Surrogate-model predictions for possibly hypothetical materials.

compound & symmetry & theory & direction-averaged coefficient of linear thermal expansion (CLTE) at room temperature [ppm/°C] \\
\hline
MnS (manganese sulfide) & P63mc, #186 & ML-r2SCAN & 3.1 \\